Estimates for ideal, clean interfaces

## ThO2(111) covered by YPt2(111)
ML-predicted r2SCAN+rVV10 results
remark: this method failed a lab check: work of separation
work of separation: 1.25 J/m²

## Fm-3m Li2S(110) on Pnma LaInO3(100)
ML-predicted r2SCAN+rVV10 results
work of separation: 1.25 J/m²

## Pb(100) covered by W2C(010)
ML-predicted r2SCAN+rVV10 results
work of separation: 2.29 J/m²

## Rh(001) on NbC(110) (rock salt structure)
ML-predicted r2SCAN+rVV10 results
remark: this method has passed no lab check, and failed one on pairs that react
work of separation: 5.14 J/m²

## YPd3(111) covered by TiN(100)
ML-predicted r2SCAN+rVV10 results
work of separation: 1.96 J/m²

## YTaO4(010) covered by TiAl(101)
ML-predicted r2SCAN+rVV10 results
remark: this method failed a lab check: a work of adhesion's change between two substrates
work of separation: 1.43 J/m²

## RuB2(110) covered by Os(0001)
ML-predicted r2SCAN+rVV10 results
remark: this method has passed no lab check, and failed one on pairs that react
work of separation: 4.47 J/m²

## LaS(100) covered by PdSb2(100)
ML-predicted r2SCAN+rVV10 results
work of separation: 1.41 J/m²